{"compound": "Ag(111) on ZnTiO3(10−14) (ilmenite structure)", "method": "ML-r²SCAN+rVV10", "remark": "this method failed a lab check", "work of separation [J/m²]": 0.77}